Calculated results with some random noise added

3C-SiC, interstitial P atoms with charge +1, unpaired electrons: 2 by approximate r2SCAN (remark: If the spin changes on the way, to 0 unpaired electrons, the barrier in HSE06 could be as low as 2.20 eV) => long-range migration barrier (in all three dimensions) 2.89 eV